melt-quenched amorphous Se-Ge-Te (16 at.% Ge and 11 at.% Te, balance Se) by ML-r2SCAN+rVV10 (remark: a learned potential made the glass) => density (d) 4.39 g/cm³
amorphous La50Zr31Hf19 oxynitride with 48% N by ML-r2SCAN+rVV10 (remark: a learned potential made the glass) => density (d) 6.57 g/cm³
melt-quenched amorphous Hf-Al-Si-O (cation ratio Hf:Al:Si = 46:36:18) by ML-r2SCAN+rVV10 (remark: a learned potential made the glass) => density (d) 6.22 g/cm³
melt-quenched amorphous Si-B-Al-P-O (cation ratio Si:B:Al:P = 71:15:10:4) by ML-r2SCAN+rVV10 (remark: a learned potential made the glass) => density (d) 2.19 g/cm³